Compound	Method	Remark	Ec − EF at the interface [eV]
cubic Rb2PbCl6(110) covered by hexagonal YGa2(10-11)	ML-r²SCAN+rVV10 with HSE06 band edges	this method failed a lab check	-0.3
tetragonal AlGaAs2(100) [zincblende (110)] covered by bcc W(111)	ML-r²SCAN+rVV10 with HSE06 band edges	this method failed a lab check	0.8
orthorhombic YCuS2(100) covered by cubic YSb(100)	ML-r²SCAN+rVV10 with HSE06 band edges	this method failed a lab check	0.8
hexagonal Na3Sb(0001) covered by δ-Ni2Si(001)	ML-r²SCAN+rVV10 with HSE06 band edges	this method failed a lab check	-0.1
rhombohedral RbDyS2(0001) covered by rhombohedral Pt3Te4(0001)	ML-r²SCAN+rVV10 with HSE06 band edges	this method failed a lab check; 4f levels left out	2.9
I4/m Nb5Te4(110) on Fm-3m SrO(100)	ML-r²SCAN+rVV10 with HSE06 band edges	this method failed a lab check	1.8
Fm-3m Ag(100) on Pnma GdScO3(001)	ML-r²SCAN+rVV10 with HSE06 band edges	this method failed a lab check; 4f levels left out	3.5
wurtz-stannite Cu2CdSiS4(110) covered by rhombohedral Bi(01-12)	ML-r²SCAN+rVV10 with HSE06 band edges	this method failed a lab check	1.3
Pm-3m YbPd(110) on Ima2 Ca2Ga2O5(010), fit 2	ML-r²SCAN+rVV10 with HSE06 band edges	this method failed a lab check	0.6
zinc-blende AlSb(100) covered by cubic LaSe(100)	ML-r²SCAN+rVV10 with HSE06 band edges	this method failed a lab check	0.9
I4/mmm NbGa3(112) on Pn-3m Cu2O(111)	ML-r²SCAN+rVV10 with HSE06 band edges	this method failed a lab check	0.8
α-BiTaO4(010) covered by hexagonal PtSb(10-10)	ML-r²SCAN+rVV10 with HSE06 band edges	this method failed a lab check	2.2
tetragonal Hg2GeSe4(001) covered by cubic TiN(100)	ML-r²SCAN+rVV10 with HSE06 band edges	this method failed a lab check	-0.2
hexagonal WSe2(0001) covered by D0a TaNi3(010)	ML-r²SCAN+rVV10 with HSE06 band edges	this method failed a lab check	0.6
tetragonal PbTiO3(100) covered by bcc Li(100)	ML-r²SCAN+rVV10 with HSE06 band edges	this method failed a lab check	0.1
tetragonal GeO2(110) covered by tetragonal CrO2(110), fit 2	ML-r²SCAN+rVV10 with HSE06 band edges	this method failed a lab check	2.0